{"compound": "hafnium niobium carbide (Hf3NbC4)", "space_group": "P213", "method": "ML-r²SCAN, from the Fermi surface", "mean plasma frequency [eV]": 4.11}
{"compound": "calcium lanthanum tantalum nitride (CaLaTa4N8)", "space_group": "Fmm2", "method": "ML-r²SCAN", "plasma energy ħω_p [eV]": 2.47}
{"compound": "Y6Pd5Cu intermetallic", "space_group": "Cmmm", "method": "ML-r²SCAN", "plasma energy ħω_p [eV]": 5.36}
{"compound": "Y20P5C5Se6S4", "space_group": "P2/m", "method": "ML-r²SCAN", "plasma energy ħω_p [eV]": 2.98}
{"compound": "Cr4GaC2S", "space_group": "P-6m2", "method": "ML-r²SCAN", "plasma energy ħω_p [eV]": 2.04}
{"compound": "lanthanum nickel silicide (La10NiSi5)", "space_group": "Fmm2", "method": "ML-r²SCAN", "plasma energy ħω_p [eV]": 1.52}
{"compound": "LaAuHf2 intermetallic", "space_group": "Cmmm", "method": "ML-r²SCAN", "plasma energy ħω_p [eV]": 3.67}
{"compound": "V2Ni4Au3 intermetallic", "space_group": "C2/m", "method": "ML-r²SCAN", "plasma energy ħω_p [eV]": 2.69}
{"compound": "VSb2Al3", "space_group": "P4/mmm", "method": "ML-r²SCAN", "plasma energy ħω_p [eV]": 3.35}
{"compound": "Ta3Au4 intermetallic", "space_group": "P4/nmm", "method": "ML-r²SCAN", "plasma energy ħω_p [eV]": 4.35}
{"compound": "Y4Ga8Si3Ni3Ru2", "space_group": "P-4m2", "method": "ML-r²SCAN", "plasma energy ħω_p [eV]": 3.46}
{"compound": "zinc zirconium telluride (Zn3ZrTe4)", "space_group": "P-43m", "method": "ML-r²SCAN+rVV10", "plasma energy ħω_p [eV]": 1.59}